Machine-learning estimates, not calculations

P4/nmm ZrSiS (001) on a Pm-3m PdCu3 (110) substrate by ML-estimated r2SCAN+rVV10 => work of separation (WoS) 1.67 J/m2
I4/mcm Zr2Si (101) on a P-3m1 BaMg2P2 (10-11) substrate by ML-estimated r2SCAN+rVV10 (remark: this method failed a lab check: work of separation) => work of separation (WoS) 1.46 J/m2
P21/m Bi2In4S9 (100) on a R-3m NaLuS2 (10-14) substrate by ML-estimated r2SCAN+rVV10 => work of separation (WoS) 0.48 J/m2
P21/m Ir4Si5 (10-1) on an Im-3m Nb (110) substrate by ML-estimated r2SCAN+rVV10 => work of separation (WoS) 4.24 J/m2
Fm-3m LaMg3 (111) on a Pm-3m MgPd (100) substrate by ML-estimated r2SCAN+rVV10 => work of separation (WoS) 3.13 J/m2
P63/mcm Zr5Si3 (0001) on a Fm-3m Co2MnSi (111) substrate by ML-estimated r2SCAN+rVV10 => work of separation (WoS) 4.11 J/m2
Au (001) on a W2C (111) substrate by ML-estimated r2SCAN+rVV10 (remark: this method has passed no lab check, and failed one on pairs that react) => interfacial cleavage energy 3.03 J/m2
Cmcm YGe3 (021) on an I4/m Zr5Te4 (100) substrate by ML-estimated r2SCAN+rVV10 => work of separation (WoS) 1.35 J/m2
I4/mmm NbPd3(001) on I41/amd Mg2NF(001) by ML-estimated r2SCAN+rVV10 (remark: this method failed a lab check: work of separation) => work of separation (WoS) 2.05 J/m2
Fm-3m TaC (100) on a R-3m RbTbSe2 (0001) substrate by ML-estimated r2SCAN+rVV10 (remark: this method failed a lab check: work of separation) => work of separation (WoS) 0.28 J/m2
CoAl (110) on a WO2 (100) substrate by ML-estimated r2SCAN+rVV10 (remark: this method has passed no lab check, and failed one on pairs that react) => interfacial cleavage energy 2.18 J/m2
Ir (111) on a Ta2Si (112) substrate by ML-estimated r2SCAN+rVV10 (remark: this method has passed no lab check, and failed one on pairs that react) => interfacial cleavage energy 5.09 J/m2